## cubic BeSe(110) deposited on cubic Rb2S(110)
ML-r2SCAN+rVV10 with HSE06 band edges results
valence band discontinuity ΔEv (positive if higher in BeSe): 0.30 eV

## hexagonal SrIn2P2(10-10) deposited on orthorhombic GeS(100)
ML-r2SCAN+rVV10 with HSE06 band edges results
valence band discontinuity ΔEv (positive if higher in SrIn2P2): 1.52 eV

## cubic CoAl2O4(100) deposited on tetragonal BiOF(001)
ML-r2SCAN+rVV10 with HSE06 band edges results
valence band discontinuity ΔEv (positive if higher in CoAl2O4): 1.35 eV

## tetragonal La2Pd2O5(100) deposited on rhombohedral SrNiF6(11-20)
ML-r2SCAN+rVV10 with HSE06 band edges results
valence band discontinuity ΔEv (positive if higher in La2Pd2O5): 2.41 eV

## rhombohedral MgAl2Se4(0001) deposited on tetragonal BaO2(001), lattice match 2
ML-r2SCAN+rVV10 with HSE06 band edges results
valence band discontinuity ΔEv (positive if higher in MgAl2Se4): 0.36 eV

## monoclinic ZrO2(111) deposited on orthorhombic Sb2S3(100)
ML-r2SCAN+rVV10 with HSE06 band edges results
valence band discontinuity ΔEv (positive if higher in ZrO2): -2.12 eV

## orthorhombic ZnSiN2(010) deposited on cubic AlSb(100)
ML-r2SCAN+rVV10 with HSE06 band edges results
valence band discontinuity ΔEv (positive if higher in ZnSiN2): -2.19 eV

## Fm-3m Mg2Sn(111) on F-43m InP(111)A, fit 2
ML-r2SCAN+rVV10 with HSE06 band edges results
valence band discontinuity ΔEv (positive if higher in Mg2Sn): 0.94 eV

## Fm-3m Rb2O(100) on P-4m2 InGaAs2(100) [zincblende (110)]
ML-r2SCAN+rVV10 with HSE06 band edges results
valence band discontinuity ΔEv (positive if higher in Rb2O): 0.14 eV

## orthorhombic Ag2O3(010) deposited on orthorhombic SiB3(010)
ML-r2SCAN+rVV10 with HSE06 band edges results
valence band discontinuity ΔEv (positive if higher in Ag2O3): -0.61 eV

## trigonal Sm2O2S(0001) deposited on orthorhombic Si2CN4(100)
ML-r2SCAN+rVV10 with HSE06 band edges results
remark: 4f levels left out
valence band discontinuity ΔEv (positive if higher in Sm2O2S): 0.08 eV

## cubic C(100) deposited on cubic SiGe(110)
ML-r2SCAN+rVV10 with HSE06 band edges results
valence band discontinuity ΔEv (positive if higher in C): -0.75 eV

## cubic AlSb(110) deposited on cubic Gd2Sn2O7(110)
ML-r2SCAN+rVV10 with HSE06 band edges results
remark: 4f levels left out
valence band discontinuity ΔEv (positive if higher in AlSb): 2.96 eV

## P63mc BeO(0001)B on R-3m Ba3As2O8(0001), fit 2
ML-r2SCAN+rVV10 with HSE06 band edges results
valence band discontinuity ΔEv (positive if higher in BeO): 0.32 eV

## rhombohedral SnSb2Te4(0001) deposited on hexagonal MoTe2(0001)
ML-r2SCAN+rVV10 with HSE06 band edges results
valence band discontinuity ΔEv (positive if higher in SnSb2Te4): 0.46 eV

## cubic Ar(110) deposited on cubic GaAs(110), lattice match 2
ML-r2SCAN+rVV10 with HSE06 band edges results
valence band discontinuity ΔEv (positive if higher in Ar): -5.90 eV

## tetragonal BaTe3(100) deposited on trigonal GaPO4(0001)
ML-r2SCAN+rVV10 with HSE06 band edges results
valence band discontinuity ΔEv (positive if higher in BaTe3): 3.43 eV

## Cmcm Gd3NbO7(100) on P-421m BaSe3(100)
ML-r2SCAN+rVV10 with HSE06 band edges results
remark: 4f levels left out
valence band discontinuity ΔEv (positive if higher in Gd3NbO7): -2.02 eV

## cubic BaS(100) deposited on monoclinic AlGa3N4(010) [wurtzite (11-20)]
ML-r2SCAN+rVV10 with HSE06 band edges results
valence band discontinuity ΔEv (positive if higher in BaS): 0.06 eV

## monoclinic AlNbO4(001) deposited on cubic InSb(111)A
ML-r2SCAN+rVV10 with HSE06 band edges results
valence band discontinuity ΔEv (positive if higher in AlNbO4): -4.54 eV

## trigonal SiO2(10-10) deposited on cubic HoNiSb(110)
ML-r2SCAN+rVV10 with HSE06 band edges results
remark: 4f levels left out
valence band discontinuity ΔEv (positive if higher in SiO2): -4.49 eV

## cubic LiBr(100) deposited on cubic ScNiSb(110)
ML-r2SCAN+rVV10 with HSE06 band edges results
valence band discontinuity ΔEv (positive if higher in LiBr): -4.24 eV

## P2/c InTaO4(110) on I4mm BaSrTi2O6(110) [perovskite (100)]
ML-r2SCAN+rVV10 with HSE06 band edges results
valence band discontinuity ΔEv (positive if higher in InTaO4): -0.85 eV

## orthorhombic BaCu4S3(010) deposited on cubic Ar(100)
ML-r2SCAN+rVV10 with HSE06 band edges results
valence band discontinuity ΔEv (positive if higher in BaCu4S3): 7.04 eV

## cubic ScPdSb(100) deposited on cubic InAs(110)
ML-r2SCAN+rVV10 with HSE06 band edges results
valence band discontinuity ΔEv (positive if higher in ScPdSb): 0.96 eV

## cubic Rb2TeCl6(111) deposited on 4H SiC(11-20)
ML-r2SCAN+rVV10 with HSE06 band edges results
valence band discontinuity ΔEv (positive if higher in Rb2TeCl6): -1.37 eV

## SnSe(100) [Pnma] deposited on tetragonal Cu2ZnSnS4(001), lattice match 2
ML-r2SCAN+rVV10 with HSE06 band edges results
valence band discontinuity ΔEv (positive if higher in SnSe): 0.10 eV

## cubic BeS(111)B deposited on rhombohedral ZnGeO3(0001)
ML-r2SCAN+rVV10 with HSE06 band edges results
valence band discontinuity ΔEv (positive if higher in BeS): 2.25 eV

## rhombohedral RbLuO2(0001) deposited on cubic ZrOS(110)
ML-r2SCAN+rVV10 with HSE06 band edges results
valence band discontinuity ΔEv (positive if higher in RbLuO2): 2.33 eV

## Fddd RuAl2(001) on Fm-3m CaO(100)
ML-r2SCAN+rVV10 with HSE06 band edges results
valence band discontinuity ΔEv (positive if higher in RuAl2): 3.49 eV

## tetragonal Ba2ZrO4(001) deposited on rhombohedral CuRhO2(01-12)
ML-r2SCAN+rVV10 with HSE06 band edges results
valence band discontinuity ΔEv (positive if higher in Ba2ZrO4): -1.28 eV

## F-43m CdS(110) on I4/mmm KAgO(101), fit 2
ML-r2SCAN+rVV10 with HSE06 band edges results
valence band discontinuity ΔEv (positive if higher in CdS): -0.47 eV